Predictions of a model fitted to DFT for possibly hypothetical materials:

formula & space group & method & remark & result \\
\hline
melt-quenched amorphous HfO$_2$-Y$_2$O$_3$-ZrO$_2$ (molar ratio 54.3:15.6:30.1) & - & ML-r2SCAN+rVV10 & a learned potential made the glass & Young's modulus 137 GPa \\
RuAg$_{2}$KCl$_{6}$ & F$\bar{4}$3m & ML-r2SCAN+rVV10 & - & hole mass 3 m_e \\
MgThN$_2$ (011) & Imm2 & ML-DFT (r2SCAN) & - & ionization potential 3.5 eV \\
melt-quenched amorphous Se$_{31}$As$_{29}$Sb$_{23}$Ga$_{17}$ & - & an ML model of a learned potential & - & density 5.2 g/cm³ \\
Na$_2$NiCl$_2$F$_2$ & C2/m & ML-r2SCAN+U+rVV10 & - & hole mass 3 m_e \\
CaY2BeO5 & P21/c & ML-DFT (r2SCAN) & - & electronic permittivity 3.9 \\
Cs8Ga27Sb19 & R3 & ML-r2SCAN+rVV10 & - & electron effective mass 0.27 m_e \\
melt-quenched amorphous Sn$_{69}$In$_{21}$Te$_{10}$ & - & ML-DFT (r2SCAN) & a learned potential made the glass & static dielectric constant 29 \\